Values estimated by a neural network for possibly hypothetical materials (not simulated directly).

* SrAl16Ga12Pt7Rh (Fm-3m): ML-DFT-r2SCAN color coordinate L* 76
* SrPd2Ga2 (P1): ML-DFT-r2SCAN color coordinate L* 81